Surrogate-model predictions for materials that may not exist (not simulated directly).

crystal & symmetry & system & functional & remark & result \\
\hline
In2PdPt & Cmmm & - & ML-DFT (r2SCAN) & - & cohesive energy with SOC 3.96 eV/atom \\
Nb$_{11}$N$_{14}$ (niobium nitride) & R3, rhombohedral & - & ML-DFT (r2SCAN) & - & modulus of elasticity 405 GPa \\
Mg3Rh4 & R-3 & - & ML-DFT (r2SCAN) & - & ε$_{2}$ at 0.5 eV excluding the intraband (Drude) term 97 \\
ScSb (100)/Ba$_{2}$PbO$_{4}$ (001) & - & - & ML-r2SCAN+rVV10 & - & minimum atom–atom distance between film and substrate 1.90 angstrom \\
MgErZr & P4/nmm & - & ML-DFT (r2SCAN) & - & DOS(E$_{F}$) 0.86 per eV per atom \\
GdLa$_{3}$(BO$_{3}$)$_{4}$ & Ama2, orthorhombic & - & ML-r2SCAN+U & - & modulus of elasticity 143 GPa \\
La$_{3}$Fe$_{5}$O$_{12}$ (lanthanum iron oxide) & I2$_{1}$2$_{1}$2$_{1}$, orthorhombic & - & ML-hybrid DFT (HSE06) & - & normal-incidence reflectivity from ε$_{∞}$ 0.140 \\
MgZn3O4 & Cmmm & at 300 K & ML-DFT (r2SCAN) & - & median v$_{g}$ of heat-carrying phonons 3.82 km s⁻¹ \\
Mn$_{2}$Te$_{3}$Se & C2/m, monoclinic & - & ML-r2SCAN+rVV10 & - & reflectance R(λ$_{dip}$) 39.5 % \\
Ag$_{2}$Y$_{2}$SnS$_{6}$ (silver yttrium tin sulfide) & C2/m, monoclinic & - & ML-DFT (r2SCAN) & - & longitudinal elastic wave velocity (v$_{l}$) 3.74 km s⁻¹ \\
V$_{2}$B$_{3}$ (010)/SnO (001) & - & - & ML-r2SCAN+rVV10 & - & minimum atom–atom distance between film and substrate 2.57 angstrom \\
Gd$_{3}$WB$_{7}$ (gadolinium tungsten boride) & Cmcm, orthorhombic & - & ML-DFT (r2SCAN) & - & fraction of daylight transmitted by a 10-nm-thick film 32.1 % \\
Rb3FePb3Se7 & P-1 & - & ML-r2SCAN+rVV10 & - & predicted rate of change of the minimum vertical gap with the natural logarithm of volume 0.81 eV \\
Ba$_{2}$CaWO$_{6}$ (112) covered by Os (10$\bar{1}$0) & - & - & ML-r2SCAN+rVV10 with HSE06 band edges & this method failed a lab check & Schottky barrier to the valence band 3.38 eV \\
Sc$_{10}$Ti$_{3}$Mn$_{2}$ZnAg & F$\bar{4}$3m, cubic & - & ML-DFT (r2SCAN) & - & ε$_{2}$ at 1.25 eV excluding the intraband (Drude) term 31.5 \\
Rb3Ga(IO3)6 & P-1 & - & ML-DFT (r2SCAN) & - & elastic stiffness constant C$_{33}$ 53 GPa \\
intermetallic YNi$_{4}$ZnIn$_{2}$ & R$\bar{3}$m, rhombohedral & - & ML-DFT (r2SCAN) & - & fraction of incident sunlight absorbed by an opaque specimen 36.4 % \\
Mg$_{2}$Hg$_{2}$Te$_{3}$Se(30$\bar{1}$) surface & C2, monoclinic & - & ML-r2SCAN+rVV10 & - & direction-averaged surface stress (tensile positive) 0.25 N/m \\
As$_{2}$H$_{3}$Br & P$\bar{3}$m1, trigonal & temperature: 300 K & ML-DFT (r2SCAN) & - & polycrystalline lattice thermal conductivity (100 nm grain size) 1.29 W m-1 K-1 \\
intermetallic Sc$_{5}$Sn$_{6}$Zn & Immm, orthorhombic & - & ML-DFT (r2SCAN) & - & elastic stiffness constant C$_{13}$ 49 GPa \\
F-terminated diamond (111) with a LaPt$_{2}$ overlayer & - & - & ML-r2SCAN with HSE06 band edges & this method failed a lab check & Schottky barrier to the valence band 4.75 eV \\
Mg$_{2}$Ti$_{2}$As$_{2}$OF$_{2}$ & I4/mmm, tetragonal & - & ML-DFT (r2SCAN) & - & vibrational free energy F$_{vib}$ at T = 298 K 12 meV atom⁻¹ \\
intermetallic Ba$_{6}$Pt$_{2}$Zn & P$\bar{3}$1m, trigonal & - & ML-DFT (r2SCAN) & - & mean acoustic wave velocity 1.34 km s⁻¹ \\
ZnV$_{2}$O$_{6}$ (zinc metavanadate) & P$\bar{3}$1m, trigonal & - & ML-DFT (r2SCAN) & - & elastic stiffness constant C$_{13}$ 79 GPa \\